README: all listed values are machine-learned estimates of what the stated method would give and should not be cited as calculations or measurements. Some random noise has been added.

Note on one O atom in an interstitial position and a single Cr interstitial on neighbouring sites in BN (P63/mmc): pair binding energy (neutral charge states, negative if unbound) with ML-predicted HSE06 is 3.83 eV.
The ML-predicted HSE06 data give the binding energy (cost of moving the two defects far apart, all species neutral) for the centre in LaAlO3 (R-3c) resulting from the capture of the O_i defect by a vacancy left by a missing La atom as 0.97 eV.
Modelling a complex of a single N interstitial and Li substituting for Be at nearest-neighbour separation in wurtzite BeO with ML-predicted HSE06, one finds that the association energy (energy released on pairing, with all species neutral) is about 1.8 eV.
In the case of In at a site normally held by Cu directly beside one Cl atom in place of a host O atom in Cu2O, the pair binding strength (energy by which the neutral pair lies below its separate neutral constituents) from ML-predicted HSE06 is about 1.6 eV.
For substitutional Ta on the Ga site adjacent to one W atom in an interstitial position in GaN, the binding energy (cost of moving the two defects far apart, all species neutral) at the ML-predicted HSE06 level of theory is 0.9 eV.
